Surrogate-model predictions

With ML-estimated HSE06, we obtain for the Sn–K complex (Sn_Si–K_i) in α-quartz O2Si (P3221) (remark: shallow levels aren't counted) a (+/-) defect level above the top of the valence band of 4.98 eV. Calculations on the Hf–H complex (Hf_Be–H_i) in wurtzite BeO (P63mc) with ML-predicted HSE06 (remark: shallow levels aren't counted) yield a (-/3-) defect level above the top of the valence band of 9.24 eV. With estimated HSE06, we obtain for the C–Fe complex (C_i–Fe_i) in h-BN a complex binding energy (positive means attraction) for (C_i-Fe_i)′′ from C_i′′ + Fe_i^{×} of 2.29 eV. With surrogate HSE06, we obtain for the La–Li complex (LaHf–LiZr) in ordered Hf0.5Zr0.5O2 (Pc) (alloy with ordered site occupancy) (remark: shallow levels aren't counted) a (-/2-) defect level above the top of the valence band of 1.46 eV. With ML-estimated r2SCAN, we obtain for Zr migration by the vacancy mechanism in TiSi2 (Fddd) (C54, on Si's site, paired with a vacancy of Si) a migration barrier of 1.74 eV. With ML-predicted HSE06, we obtain for Sn on Al's site next to Y on Al's site in alpha-Al2O3 (R-3c) a complex binding energy (positive means attraction) for (Sn_Al-Y_Al)′′ from Sn_Al′ + Y_Al^{×} + e⁻ of 0.37 eV. Calculations on the Na–Y complex (NaGa–YGa) in zinc blende AsGa (F-43m) with estimated HSE06 yield a complex binding energy (positive means attraction) for EF = Ev + Eg/2 of -0.02 eV. Calculations on the Ba–La complex (BaZr–LaZr) in zircon-type O4SiZr with ML-HSE06 (remark: shallow levels aren't counted) yield a (+/0) defect level above the top of the valence band of 0.23 eV. With ML-estimated r2SCAN, we obtain for In migration by the interstitial mechanism in ZnO (P63mc) (wurtzite, charge +3) a migration barrier of 1.12 eV. Calculations on the O–Sb complex (OSi–SbSi) in diamond cubic Si (Fd-3m) with ML-estimated HSE06 (remark: shallow levels aren't counted) yield a (+/0) defect level below the bottom of the conduction band of 0.37 eV. Calculations on the Ti–W complex (TiIn–WIn) in cubic In2O3 with ML-estimated HSE06 yield a complex binding energy (positive means attraction) for (Ti_In-W_In)^{••••} from Ti_In^{•} + W_In^{•••} of -0.75 eV. With ML-predicted HSE06, we obtain for the Pd–Cr complex (Pd_C–Cr_i) in cubic diamond (C) (remark: shallow levels aren't counted) a (+/0) defect level above the top of the valence band of 1.89 eV. With ML-HSE06, we obtain for the Sr–Cl complex (Sr_Ge–Cl_i) in α-quartz GeO2 a complex binding energy (positive means attraction) for (Sr_Ge-Cl_i)^{×} from Sr_Ge′ + Cl_i^{•} of 2.15 eV. Calculations on the Ti–F complex (Ti_In–F_i) in GaInO4Zn (P2/m) (alloy with ordered site occupancy) with ML-estimated HSE06 (remark: shallow levels aren't counted) yield a (+/0) defect level above the top of the valence band of 0.62 eV. Calculations on Mn on Al's site next to Sc on Al's site in wurtzite AlN (P63mc) with surrogate HSE06 (remark: shallow levels aren't counted) yield a (2+/+) defect level above the top of the valence band of 0.65 eV. Calculations on Ge on Sn's site next to Nb on Sn's site in rutile SnO2 (P42/mnm) with ML-predicted HSE06 yield a complex binding energy (positive means attraction) for n-type limit, EF = Ec of 0.08 eV.